Properties predicted by machine learning:

At the ML-r2SCAN meta-GGA level, K4HgMo3O12 (space group C2/c) (remark: without LO-TO splitting) shows a highest-frequency Γ mode without LO–TO splitting of 944 cm⁻¹.